Output of a DFT surrogate

silver magnesium rhodium fluoride (AgMgRhF₆) (P3̄1c) was studied in ML-r2SCAN shifted to the HSE06 gap, where its refractive index at 589 nm (across c) equals 1.68.